Values estimated by a neural network (not calculations):

At the ML-DFT-r2SCAN level, AuBa2Si2 in C2/m shows a plasma energy of 2.2 eV.
According to ML-DFT-r2SCAN, Rh2Nb in Immm has a plasma energy of 5.1 eV.
At the ML-DFT-r2SCAN level, RaSiRuO6 in P-31c shows a plasma energy of 0.8 eV.
According to ML-DFT-r2SCAN, SnAu6Sb in I4/mmm has a plasma energy of 5.9 eV.
According to ML-DFT-r2SCAN, Pd4Sr2Ni3 in I-4m2 has a plasma energy of 2.7 eV.
At the ML-DFT-r2SCAN level, Sr4CaSi2 in Pbam shows a plasma energy of 1.0 eV.
According to ML-DFT-r2SCAN, Pd6Ca5Sr in Immm has a plasma energy of 4.2 eV.
At the ML-DFT-r2SCAN level, RuCo2SmB2 in Cmmm shows a plasma energy of 3.3 eV.
At the ML-DFT-r2SCAN level, Ga2Os2Th3 in Immm shows a plasma energy of 3.1 eV.
According to ML-DFT-r2SCAN, RhPt24Fe7Be4 in Fm-3m has a plasma energy of 3.5 eV.
At the ML-DFT-r2SCAN level, Zn3MnMg3 in C2/m shows a plasma energy of 4.2 eV.
At the ML-DFT-r2SCAN level, Y5CuS4 in C2/m shows a plasma energy of 2.7 eV.